Calculated results with some random noise added

When the O_As-O_As pair in zinc-blende AlAs (F-43m) is calculated with approximate HSE06 (remark: the host may rearrange around O_As–O_As(0)), the transition level for +2/0 relative to the VBM is 0.5 eV.
We ran approximate HSE06 on a complex of Ge at a Ga site and substitutional Mn on the Ga sublattice in hexagonal GaN and found that its pair binding energy at total charge 0 is 0.56 eV.
We ran approximate HSE06 on the 1NN complex of Mg substituting for In with one Al atom in place of a host In atom in c-In2O3 and found that its transition level for 0/-1 relative to the VBM is 1.17 eV.
We ran approximate HSE06 on the Be-on-B substitution directly beside Al substituting for B in h-BN and found that its charge-conserving binding energy for Al_B(0) + Be_B(0) + h⁺ → Al_B–Be_B(+1) is 0.26 eV.